Surrogate-model predictions

Crystal; Symmetry; Case; Method; Remark; Result
cubic AsB; -; (O_i + Cl_As) complex; estimated HSE; -; pairing energy (Cl_As^{+} + O_i^{0} → (Cl_As-O_i)^{+}, isolated defects minus complex) 0.64 eV
Si2N2O; Cmc21; Al migration by the interstitial mechanism, orthorhombic, charge 0; estimated r²SCAN; -; migration barrier 0.89 eV
GaP; -; (Ti_Ga + Cd_Ga) complex; estimated HSE; -; pairing energy (neutral defects, isolated defects minus complex) 1.46 eV
4H-CSi; -; (F_i + B_C) complex; ML-estimated HSE; shallow levels aren't counted; trap level E_t − E_v (2+/+) 0.33 eV
Si; -; (Mn_i + Al_Si) complex; surrogate HSE; -; pairing energy (Al_Si^{-} + Mn_i^{2+} → (Al_Si-Mn_i)^{+}, isolated defects minus complex) 1.2 eV
tetragonal GeO2; -; (Ga_Ge + B_Ge) complex; ML-HSE; shallow levels aren't counted; trap level E_t − E_v (0/−) 0.88 eV
bixbyite In2O3; -; (Li_In + C_O) complex; ML-predicted HSE; -; pairing energy (C_O^{6+} + Li_In^{2-} → (C_O-Li_In)^{4+}, isolated defects minus complex) 5.24 eV
AlN; -; (Ga_N + Cl_N) complex; ML-HSE; shallow levels aren't counted; trap level E_t − E_v (6+/5+) 0.19 eV
h-BN; P63/mmc, No. 194; (P_N + B_N) complex; ML-estimated HSE; -; pairing energy (neutral defects, isolated defects minus complex) 0.9 eV
C; Fd-3m; Ag on C's site next to Mg on C's site; estimated HSE; -; pairing energy (neutral defects, isolated defects minus complex) 7.91 eV
AsGa; -; (K_i + Ga_As) complex; estimated HSE; -; pairing energy (Ga_As^{-} + K_i^{+} → (Ga_As-K_i)^{0}, isolated defects minus complex) 0.55 eV
m-O2Zr; -; (P_Zr + La_Zr) complex; surrogate HSE; shallow levels aren't counted; trap level E_t − E_v (0/2−) 4.38 eV
rhombohedral LiO3Ta; -; interstitial bromine diffusion, q = -1; ML-HSE; -; migration barrier 1.24 eV
monoclinic HfO2; -; (N_O + Ag_Hf) complex; ML-estimated HSE; shallow levels aren't counted; trap level E_t − E_v (−/2−) 2.54 eV
α-quartz SiO2; P3221; Zn on Si's site next to interstitial C; ML-predicted HSE; -; pairing energy (Zn_Si^{-} + C_i^{2+} → (Zn_Si-C_i)^{+}, isolated defects minus complex) 4.81 eV
GaN; -; (Mn_i + N_Ga) complex; ML-estimated HSE; -; pairing energy (N_Ga^{0} + Mn_i^{+} → (N_Ga-Mn_i)^{+}, isolated defects minus complex) 3.22 eV
beta-Ga2O3; -; (V_Ga + V_Ga) complex; ML-estimated HSE; shallow levels aren't counted; trap level E_t − E_v (2+/0) 1.26 eV
cubic O3Y2; -; (P_O + Be_Y) complex; ML-HSE; -; pairing energy (Be_Y^{-} + P_O^{+} → (Be_Y-P_O)^{0}, isolated defects minus complex) 2.04 eV
ceria (CeO2); Fm-3m; Sb on Ce's site next to interstitial Ni; estimated HSE; shallow levels aren't counted; trap level E_t − E_v (+/−) 2.89 eV
rutile O2Sn; P42/mnm, No. 136; (Ni_i + Nb_Sn) complex; ML-estimated HSE; -; pairing energy (Nb_Sn^{+} + Ni_i^{0} → (Nb_Sn-Ni_i)^{+}, isolated defects minus complex) 0.23 eV
β-N4Si3; -; interstitial titanium diffusion, q = 0; estimated r²SCAN; -; migration barrier 0.62 eV
AlAs; -; (Ta_Al + F_As) complex; ML-estimated HSE; -; pairing energy (Fermi level in the middle of the gap, isolated defects minus complex) 1.06 eV
Ge; -; (Te_Ge + Fe_Ge) complex; ML-estimated HSE; -; pairing energy (Fermi level at the valence band maximum, isolated defects minus complex) 0.36 eV
MgO; -; (N_i + Ga_Mg) complex; ML-predicted HSE; shallow levels aren't counted; trap level E_t − E_v (4+/3+) 0.1 eV
ordered Hf0.5Zr0.5O2; Pc, No. 7; (Sr_Hf + As_Hf) complex, an ordered alloy; ML-predicted HSE; -; pairing energy (Fermi level at the conduction band minimum, isolated defects minus complex) -0.46 eV
OZn; -; interstitial niobium diffusion, q = +3; estimated r²SCAN; -; migration barrier 1.17 eV
corundum (Al2O3); -; (Mo_Al + Be_Al) complex; ML-predicted HSE; shallow levels aren't counted; trap depth E_c − E_t (+/0) 4.95 eV
InP; -; interstitial nickel diffusion, q = +1; estimated HSE; -; migration barrier 0.56 eV
wurtzite BeO; -; interstitial zirconium diffusion, q = +4; ML-r²SCAN; -; migration barrier 2.79 eV
zinc-blende ZnS; F-43m; Ba on Zn's site next to a vacancy of S; surrogate HSE; -; pairing energy (Fermi level at the valence band maximum, isolated defects minus complex) 1.26 eV
GaInO4Zn; P2/m, No. 10; (N_i + Ge_Zn) complex, an ordered alloy; ML-HSE; -; pairing energy (Fermi level at the valence band maximum, isolated defects minus complex) -1.82 eV